Machine-learning estimates for materials that may not exist.

When Mg4In3Al5S16 (P-1) is calculated with ML-r2SCAN+rVV10, the amorphous limit of the lattice thermal conductivity is 0.725 W/m-K. We ran ML-r2SCAN+rVV10 on AuSn2S4 (Cc) (remark: probably metallic, and in good metals electrons carry most of the heat) and found that its amorphous limit of the lattice thermal conductivity is 0.479 W/m-K.